Estimates for ideal, clean interfaces

Ag3Sn(100) [Pmmn] on top of Mo3B2(100) [P4/mbm] by surrogate r²SCAN+rVV10 -> work of separation 2.7 J m⁻²
AuSn4(110) [Ccce] on top of SnO2(110) [P42/mnm] by surrogate r²SCAN+rVV10 (remark: this method failed a lab check: work of separation) -> work of separation 1.2 J m⁻²
Ta3AlC2(0001) [P63/mmc] on top of Tm(0001) [P63/mmc] by surrogate r²SCAN+rVV10 -> work of separation 3.8 J m⁻²
Fm-3m Pt(111) on P-6m2 NbN(10-10) by surrogate r²SCAN+rVV10 -> work of separation 2.8 J m⁻²
AcH2(111) [Fm-3m] on top of GeSe(001) [Pnma] by surrogate r²SCAN+rVV10 (remark: this method failed a lab check: work of separation) -> work of separation 1.1 J m⁻²
Ti4O5(100) [I4/m] on top of Nb4N5(100) [I4/m] by surrogate r²SCAN+rVV10 -> work of separation 4.1 J m⁻²
MoO2(101) [P42/mnm] on top of Er2O2Se(01-11) [P-3m1] by surrogate r²SCAN+rVV10 (remark: this method failed a lab check: work of separation) -> work of separation 1.4 J m⁻²
TiSi2(111) (C54 type)–K(110) interface by surrogate r²SCAN+rVV10 (remark: this method has passed no lab check, and failed one on pairs that react) -> work of separation 1 J m⁻²
NiS(02-21) [R3m] on top of Sr3Sn2O7(100) [Cmcm] by surrogate r²SCAN+rVV10 (remark: this method failed a lab check: work of separation) -> work of separation 0.7 J m⁻²
MoSi-ended A15-structured Mo3Si(001)–Ir(111) interface by surrogate r²SCAN+rVV10 (remark: this method has passed no lab check, and failed one on pairs that react) -> work of separation 4.8 J m⁻²
Ti5Si4(001) [P41212] on top of AgInO2(01-12) [R-3m] by surrogate r²SCAN+rVV10 (remark: this method failed a lab check: work of separation) -> work of separation 3.2 J m⁻²
HfO2(100) [P42/nmc] on top of Ar(100) [Fm-3m] by surrogate r²SCAN+rVV10 -> work of separation 0.2 J m⁻²